Surrogate-model predictions

ML-predicted HSE06 run on monoclinic hafnia, C_i–Fe_i center (remark: shallow levels aren't counted) finished: charge-state transition level (6+/5+) referenced to the VBM = 1.73 eV